Machine-learning estimates for known or invented materials (not calculations).

[ML-r²SCAN] tetragonal Mo3Ga (I-42m): incompressibility = 242 GPa
[ML-r²SCAN] monoclinic Ba2O4ZnSi3 (P2/c): incompressibility = 71 GPa
[ML-r²SCAN] Mg21UTa7Ni3 (Pmma): incompressibility = 64 GPa
[ML-r2SCAN+rVV10] orthorhombic Hf4TiMo3C8 (Amm2): incompressibility = 290 GPa
[ML-r²SCAN] TiNi11 (Cmmm): incompressibility = 213 GPa
[ML-r²SCAN] orthorhombic Sr2InF7 (Pnma): incompressibility = 74 GPa
[ML-r²SCAN] trigonal NiSiIn2 (P-3m1): incompressibility = 86 GPa
[ML-r²SCAN] orthorhombic Ca2NiAgZn (Imm2): incompressibility = 55 GPa
[ML-r2SCAN+rVV10] trigonal W2TeSe2S (P3m1): incompressibility = 52 GPa
[ML-r²SCAN] CoV2O6 (P-31m): incompressibility = 165 GPa
[ML-r²SCAN] monoclinic Mg7Zr3Cu6Te2Rh6 (Cm): incompressibility = 114 GPa
[ML-r²SCAN] cubic Ti6AuGa (Pm-3): incompressibility = 132 GPa
[ML-r2SCAN+rVV10] triclinic HfZr3InMoO14 (P-1): incompressibility = 124 GPa
[ML-GGA-PBEsol] tetragonal Ni2CoSi (I4/mmm): incompressibility = 243 GPa
[ML-r²SCAN] orthorhombic La2SrTe (Cmcm): incompressibility = 31.8 GPa
[ML-r²SCAN] rhombohedral CuMn3Cr8Te16 (R3m): incompressibility = 56 GPa